Output of a DFT surrogate for known or invented materials

1. calcium selenogallate (Fddd): ML-DFT (r2SCAN) effective mass of electrons 0.51 mₑ
2. Ga5P3Se2S (Pmm2): ML-DFT (r2SCAN) effective mass of electrons 0.246 mₑ
3. Rb2AgCl7 (P21): ML-r2SCAN+rVV10 effective mass of electrons 1.58 mₑ
4. SrCu2Te2 (Pnma): ML-DFT (r2SCAN) effective mass of electrons 0.47 mₑ
5. ZnFe2S4 (I-4): ML-r2SCAN, over all directions effective mass of electrons 2.8 mₑ
6. LiAgI2 (P3m1): ML-r2SCAN+rVV10 effective mass of electrons 0.29 mₑ
7. ScZnP13S19 (C2/m): ML-r2SCAN+rVV10 effective mass of electrons 2.41 mₑ
8. GaCuAg10Au6S10 (I-4m2): ML-DFT (r2SCAN) effective mass of electrons 0.36 mₑ
9. LiAgGa2S4 (I-4): ML-DFT (r2SCAN) effective mass of electrons 0.273 mₑ
10. CsCa2I5 (Immm): ML-r2SCAN+rVV10 effective mass of electrons 0.80 mₑ
11. CaCoPaO5 (C2/c): ML-r2SCAN+U effective mass of electrons 21.9 mₑ
12. K2Na2ZrIrF12 (P-1): ML-DFT (r2SCAN) effective mass of electrons 37 mₑ
13. Cd3Si3P2S3O23 (P-6m2): ML-r2SCAN+rVV10 effective mass of electrons 0.59 mₑ
14. Na2EuTi2InO8 (Iba2): ML-r2SCAN+U effective mass of electrons 24.3 mₑ
15. Sc8Te3SeO24 (Pnnm): ML-DFT (r2SCAN) effective mass of electrons 1.10 mₑ
16. Sn2OS3 (Pmn21): ML-r2SCAN+rVV10 effective mass of electrons 0.32 mₑ
17. Ca5Ga2P6 (Pbam): ML-r2SCAN+rVV10 effective mass of electrons 0.38 mₑ
18. SmLuH4Cl2O4 (P21/m): ML-DFT (r2SCAN) effective mass of electrons 1.00 mₑ
19. Hf2Ta2Ge3S6O27 (P21/c): ML-DFT (r2SCAN) effective mass of electrons 7.1 mₑ
20. RbVN2 (C2/c): ML-DFT (r2SCAN) effective mass of electrons 0.95 mₑ
21. BaMnFe2As2O11 (P212121): ML-r2SCAN+U effective mass of electrons 10.3 mₑ
22. sodium tetrathiovanadate (I-43m): ML-r2SCAN+rVV10 effective mass of electrons 1.95 mₑ
23. Al2GaAs3O12 (Pca21): ML-DFT (r2SCAN) effective mass of electrons 0.47 mₑ
24. C15H13F (Cc): ML-r2SCAN+U effective mass of electrons 5.6 mₑ